- RbPO3 (rubidium polyphosphate) in P2_1/c, #14: ML-r2SCAN static ε_r 5.6
- As2 Co1 O6 Pd1 in Cmmm, #65: ML-r2SCAN+U and HSE06 static ε_r 10
- As2 Ca4 O1 in I4/mmm, #139: ML-r2SCANh static ε_r 25
- Sr2GaTaO6 (strontium gallium tantalate) in I4/m, #87: ML-r2SCAN static ε_r 26
- As2 Ba3 S6 in R-3c, #167: ML-r2SCAN and PBEsol+U static ε_r 13
- Ac1 Fe1 O6 Pb1 Zr1 in P1, #1: ML-r2SCAN static ε_r 62
- Mg1 Nb2 O8 Zr1 in P2, #3: ML-HSE06 static ε_r 24
- monoclinic chromic bromide: ML-r2SCAN and r2SCAN+rVV10 static ε_r 6.0